Values estimated by a neural network for possibly hypothetical materials (not simulated directly)

* tetragonal Ho5Sc2Ni8Sb5Pd2 [I-4, #82]: ML-r²SCAN (remark: 4f levels left out) estimated band-gap energy 0.1 eV
* V2C/BAs(001): ML-r²SCAN interfacial energy σ 1.7 J m⁻²
* glassy Si0.91B0.09O1.26N0.47: ML-r2SCAN+rVV10 (remark: a learned potential made the glass) tensile modulus 101 GPa
* (311) orthorhombic CuSn2 surface [Fddd, #70]: ML-RPBE E_ad of H using RPBE 0.4 eV
* orthorhombic Ir13In3 [Amm2, #38]: ML-r2SCAN, quasi-harmonic to first order average linear CTE at 300 K (r2SCAN) 8 ×10⁻⁶ K⁻¹
* glassy W35P26Te22Se17 (at.%): ML-r2SCAN+rVV10 (remark: a learned potential made the glass) tensile modulus 60 GPa
* amorphous SiO2/HfO2 interface modified by an oxide layer of 75 at.% Po and 25 at.% Eu on a cation basis: ML-r²SCAN (remark: a learned potential made the glass; this method failed a lab check; the HfO2 is largely crystalline) threshold voltage shift -0.82 V
* tetragonal Ca10Si6F [I-42m, #121]: ML-r²SCAN formation energy per atom -0.8 eV atom⁻¹